Estimates from a network trained on simulations:

Formula & Space group & Method & Result \\
\hline
Ba$_2$Rh$_4$ZnGa$_3$ & P$\bar{4}$m2 & ML-r2SCAN & shear modulus 30.9 GPa \\
GaTi$_2$TaO$_8$ & Pc & ML-r2SCAN & bulk modulus 215 GPa \\
Ge$_9$Mo$_4$Ru$_8$C$_{21}$ & P6$_3$/mmc & ML-r2SCAN & formation energy 0.11 eV/atom \\
Cu2Hg2SF6 & Fd-3m & ML-r2SCAN & formation energy -1.46 eV/atom \\